{"formula": "1L-MoS2/cobalt disilicide (111) interface", "xc": "ML-r2SCAN+rVV10", "ideal work of separation (unrelaxed) [J/m²]": 0.37}
{"formula": "1L-α-In2Se3 (tetrahedral indium down)/silver(100) interface", "xc": "ML-r2SCAN+rVV10", "ideal work of separation (unrelaxed) [J/m²]": 0.56}